Machine-learning estimates, not calculations

ML-estimated r²SCAN+rVV10 run on cubic CoAl(100) grown on orthorhombic FeAl6(001) finished: work of separation W_sep = 5.8 J/m²
ML-estimated r²SCAN+rVV10 run on Pca21 PtGeSe(010) on Pm-3m SrTiO3(100) finished: work of separation W_sep = 0.58 J/m²
ML-estimated r²SCAN+rVV10 run on P63/mmc Lu(10-10) on Cmcm CaAg(001) finished: work of separation W_sep = 1.83 J/m²
ML-estimated r²SCAN+rVV10 run on cubic SrZrO3(110) grown on antifluorite K2Te(110) finished: work of separation W_sep = 0.77 J/m²
ML-estimated r²SCAN+rVV10 run on rhombohedral As(0001) grown on cubic HfC(100) finished: work of separation W_sep = 0.86 J/m²
ML-estimated r²SCAN+rVV10 run on cubic RuSi(110) grown on cubic InSb(110) finished: work of separation W_sep = 1.89 J/m²
ML-estimated r²SCAN+rVV10 run on cubic TiRu(100) grown on β-Ba2TiO4(001) (remark: this method failed a lab check: work of separation) finished: work of separation W_sep = 1.34 J/m²
ML-estimated r²SCAN+rVV10 run on Cmcm NiB(010) on Fm-3m ZrN(100) finished: work of separation W_sep = 2.37 J/m²
ML-estimated r²SCAN+rVV10 run on orthorhombic Ta5B6(010) grown on rhombohedral CuInO2(01-12) (remark: this method failed a lab check: work of separation) finished: work of separation W_sep = 2.45 J/m²
ML-estimated r²SCAN+rVV10 run on Fm-3m Pt(111) on Pm-3m TiTc(100) finished: work of separation W_sep = 5.25 J/m²
ML-estimated r²SCAN+rVV10 run on Td-TaIrTe4(001) grown on trigonal Ag2BaS2(0001) (remark: this method failed a lab check: work of separation) finished: work of separation W_sep = 0.54 J/m²
ML-estimated r²SCAN+rVV10 run on B20 PdGa(110) grown on Heusler Co2FeSi(110) finished: work of separation W_sep = 3.12 J/m²
ML-estimated r²SCAN+rVV10 run on trigonal Zr5Te6(11-20) grown on rhombohedral KDyS2(0001) (remark: this method failed a lab check: work of separation) finished: work of separation W_sep = 0.34 J/m²
ML-estimated r²SCAN+rVV10 run on fluorite-type NiSi2(111) grown on orthorhombic Ta5B6(010) finished: work of separation W_sep = 3.36 J/m²
ML-estimated r²SCAN+rVV10 run on tetragonal FeGa3(101) grown on rhombohedral Bi2Se3(0001) finished: work of separation W_sep = 0.86 J/m²
ML-estimated r²SCAN+rVV10 run on orthorhombic BaPd(010) grown on CdSb-type ZnAs(001) (remark: this method failed a lab check: work of separation) finished: work of separation W_sep = 1.23 J/m²